Estimates, from a fitted model

As a reference point, CsAlC₂N₄ has an ML-estimated ionization potential of 5.85 electron volts.